Estimates from a network trained on simulations for known or invented materials (not first-principles results)

compound; space group; functional; estimated band gap E_g [eV]
MgZnSe2; P1; ML-HSEsol; 2.97